Machine-learning estimates, not calculations

Within surrogate r2SCAN+rVV10, FePd(101) on top of SrAgP(101̄2) (remark: this method failed a lab check: work of separation) is found to have a work of separation of 2.05 J m-2. Fm-3m Co(110) on P-62m TaN(10-11) was studied in surrogate r2SCAN+rVV10, where its work of separation equals 3.33 J m-2. HfB₁₂(100) on top of HfSi(210) was studied in surrogate r2SCAN+rVV10, where its work of separation equals 3.48 J m-2. CrB₄(101) on top of Zr₅Ge₃(101̄0) was studied in surrogate r2SCAN+rVV10, where its work of separation equals 3.83 J m-2. BaCu₄S₃(010) on top of NaCl(100) was studied in surrogate r2SCAN+rVV10, where its work of separation equals 0.38 J m-2. ZnAl₂O₄(110) on top of ZnSnP₂(110) was studied in surrogate r2SCAN+rVV10, where its work of separation equals 1.12 J m-2. TiSi(210) on top of MgAu(100) was studied in surrogate r2SCAN+rVV10, where its work of separation equals 2.08 J m-2. Ti₃Al(0001) on top of LaInO₃(110) was studied in surrogate r2SCAN+rVV10 (remark: this method failed a lab check: work of separation), where its work of separation equals 3.42 J m-2. Within surrogate r2SCAN+rVV10, V₃Sb(110) on top of ZnF₂(110) (remark: this method failed a lab check: work of separation) is found to have a work of separation of 2.23 J m-2. Within surrogate r2SCAN+rVV10, LiZnN(110) on top of MgSe(100) is found to have a work of separation of 0.77 J m-2. Within surrogate r2SCAN+rVV10, CdGeAs₂(101) on top of InGaAs₂(100) [zincblende (110)] is found to have a work of separation of 0.73 J m-2. Within surrogate r2SCAN+rVV10, TiO₂(100) [P4₂/mnm] on top of RuSi(100) is found to have a work of separation of 0.87 J m-2. Within surrogate r2SCAN+rVV10, NiSi₂(110) on top of YbHg(110) is found to have a work of separation of 2.42 J m-2. MnPt(101) on top of TiIr₃(111) was studied in surrogate r2SCAN+rVV10, where its work of separation equals 4.83 J m-2. TmAu(100) on top of RhSi(100) was studied in surrogate r2SCAN+rVV10, where its work of separation equals 3.37 J m-2. Pm-3m MgAu(100) on P213 PdGa(110) was studied in surrogate r2SCAN+rVV10, where its work of separation equals 2.59 J m-2. Within surrogate r2SCAN+rVV10, HfSi(001) on top of Tm(0001) is found to have a work of separation of 2.86 J m-2. Ti₃O(101̄1) on top of Fe₂B(001) was studied in surrogate r2SCAN+rVV10, where its work of separation equals 4.58 J m-2. Within surrogate r2SCAN+rVV10, SrSe(100) on top of Ca₂AsI(0001) is found to have a work of separation of 0.2 J m-2. Within surrogate r2SCAN+rVV10, ThNi₂(101̄0) on top of Cs(100) is found to have a work of separation of 1.09 J m-2. MgI₂(011̄1) on top of Cu₂HgGeS₄(110) was studied in surrogate r2SCAN+rVV10, where its work of separation equals 0.29 J m-2. Nb₅Se₄(110) on top of Fe₃Al(110) was studied in surrogate r2SCAN+rVV10, where its work of separation equals 2.06 J m-2. Within surrogate r2SCAN+rVV10, I4/mmm HfH2(101) on Fm-3m NbC(100) is found to have a work of separation of 2.1 J m-2. Cu₂SnTe₃(010) on top of Pd₂Si(112̄1) was studied in surrogate r2SCAN+rVV10, where its work of separation equals 1.1 J m-2. Within surrogate r2SCAN+rVV10, Im-3m Cr(110) on Fd-3m Ca2Ta2O7(110) (remark: this method failed a lab check: work of separation) is found to have a work of separation of 1.02 J m-2. NiAl(110) on La2SiO5(100) (X1 oxyorthosilicate structure) was studied in surrogate r2SCAN+rVV10 (remark: this method failed a lab check: a work of adhesion's change between two substrates), where its work of separation equals 0.96 J m-2. tetragonal MoO₂(101) on top of In(101) was studied in surrogate r2SCAN+rVV10, where its work of separation equals 1.11 J m-2. AgMg(110) bonded to YB₂(101̄1) was studied in surrogate r2SCAN+rVV10 (remark: this method has passed no lab check, and failed one on pairs that react), where its work of separation equals 1.87 J m-2. Cr(110) on ZnGa2O4(001) (spinel structure) was studied in surrogate r2SCAN+rVV10 (remark: this method failed a lab check: a work of adhesion's change between two substrates), where its work of separation equals 1.9 J m-2. Within surrogate r2SCAN+rVV10, Co₂MnSi(211) on top of WC(112̄0) is found to have a work of separation of 4.09 J m-2. Er(101̄0) on top of TaON(100) was studied in surrogate r2SCAN+rVV10 (remark: this method failed a lab check: work of separation), where its work of separation equals 3.12 J m-2. Within surrogate r2SCAN+rVV10, ScGe(111) on top of FePt(001) is found to have a work of separation of 3.86 J m-2.